Q: What does ML-r2SCAN shifted to the HSE06 gap give for Rb₂Cu₂PaO₆ (rubidium copper protactinium oxide) (space group C2/m)?
A: The refractive index n (λ = 589 nm) is 2.17.

Task: estimate the ML-r2SCAN+U shifted to the HSE06 gap result for CrIrF₆ (chromium iridium fluoride) (space group R-3).
Answer: refractive index n (λ = 589 nm) 1.86

Task: estimate the ML-r2SCAN shifted to the HSE06 gap result for As1 Bi1 S4 (space group I4₁md).
Answer: refractive index n (λ = 589 nm) 3.39

Q: What does ML-r2SCAN shifted to the HSE06 gap give for Rb₃Ru₂O₆ (rubidium ruthenium oxide) (space group R3)?
A: The refractive index n (λ = 589 nm) is 2.33.

Task: estimate the ML-r2SCAN shifted to the HSE06 gap result for Bi4 Rb2 S3 Te5 (space group Cmcm).
Answer: refractive index n (λ = 589 nm) 4.68

Q: What does ML-r2SCAN+U shifted to the HSE06 gap give for Fe9 O32 P8 Zn3 (space group P-1)?
A: The refractive index n (λ = 589 nm) is 1.78.

Q: What does ML-r2SCAN shifted to the HSE06 gap give for Sr3(BO3)2 (space group Pnnm)?
A: The refractive index n (λ = 589 nm) is 1.69.

Task: estimate the ML-r2SCAN shifted to the HSE06 gap result for Li₆Sn₂O₇ (lithium tin oxide) (space group P-1).
Answer: refractive index n (λ = 589 nm) 1.79

Task: estimate the ML-r2SCAN+rVV10 shifted to the HSE06 gap result for La₂Te₃ (lanthanum telluride) (space group C2/c).
Answer: refractive index n (λ = 589 nm) 3.69

Q: What does ML-r2SCAN shifted to the HSE06 gap+SOC give for SrZrN₂ (strontium zirconium nitride) (space group R-3m)?
A: The refractive index n (λ = 589 nm) is 3.37.

Task: estimate the ML-r2SCAN+rVV10 shifted to the HSE06 gap result for RbKNa2Br4 (space group P2/m).
Answer: refractive index n (λ = 589 nm) 1.67

Q: What does ML-r2SCAN shifted to the HSE06 gap give for CsNaCdSe₆ (cesium sodium cadmium selenide) (space group P312)?
A: The refractive index n (λ = 589 nm) is 2.81.

Q: What does ML-r2SCAN+rVV10 shifted to the HSE06 gap give for Ca₂W₃O₈ (calcium tungsten oxide) (space group Cm)?
A: The refractive index n (λ = 589 nm) is 2.56.

Task: estimate the ML-r2SCAN shifted to the HSE06 gap result for PtSnTe (platinum tin telluride) (space group Pca2₁).
Answer: refractive index n (λ = 589 nm) 5.28

Task: estimate the ML-r2SCAN shifted to the HSE06 gap result for H1 Mg2 O3 Sc1 (space group I4mm).
Answer: refractive index n (λ = 589 nm) 1.89

Task: estimate the ML-r2SCAN shifted to the HSE06 gap result for C22 Si1 Sr14 (space group P-4n2).
Answer: refractive index n (λ = 589 nm) 2.72